Crystal	Symmetry	Method	dip position in the reflection spectrum [nm]
LaAu2GaAl	P4/nmm	ML-DFT (r2SCAN)	487
Y2ZnAs	Fm-3m	ML-DFT (r2SCAN)	578
cubic PZrRhPd	F-43m, cubic	ML-DFT (r2SCAN)	594
orthorhombic Ca2Co7P4	Pmn2_1, orthorhombic	ML-DFT (r2SCAN)	532
orthorhombic Ba3Au2Ti	Amm2, orthorhombic	ML-DFT (r2SCAN)	465
orthorhombic Y3Mg2Ir3	Immm, orthorhombic	ML-DFT (r2SCAN)	421
orthorhombic S6Ru5Cu	Cmmm, orthorhombic	ML-DFT (r2SCAN)	538
SrYLa4	F-43m	ML-DFT (r2SCAN)	628
tetragonal Hf2NiPdFe2Ga2	P-4m2, tetragonal	ML-DFT (r2SCAN)	521
hexagonal PdCd2Ga	P6_3/mmc, hexagonal	ML-DFT (r2SCAN)	597
tetragonal YHfMg8Cu4	I4/mmm, tetragonal	ML-DFT (r2SCAN)	502
VZr2RhIr2Ga3	R-3m	ML-DFT (r2SCAN)	583
Ba4CuRe8Ni4S3	P21/m	ML-r2SCAN+rVV10	531
orthorhombic ScAuAs2	Pnma, orthorhombic	ML-DFT (r2SCAN)	505
tetragonal VGaSc2	I4/mmm, tetragonal	ML-DFT (r2SCAN)	547
tetragonal EuGe	P4/mmm, tetragonal	ML-DFT (r2SCAN)	506